# Machine-learning estimates for known or invented materials

At the ML-r²SCAN+U+rVV10 level, trigonal MnW7Si16O48 (P3_2, No. 145) shows a shear modulus of 44.3 GPa. According to ML-r2SCAN meta-GGA, tetragonal Be5Zn7AsP7 (P-4m2, No. 115) has a shear modulus of 52 GPa. According to ML-r2SCAN meta-GGA, orthorhombic intermetallic Ba13Sr3Ru (Amm2, No. 38) has a shear modulus of 5.7 GPa. According to ML-DFT (PBEsol), Ag4Zn2Al3 (P1) has a shear modulus of 34.4 GPa.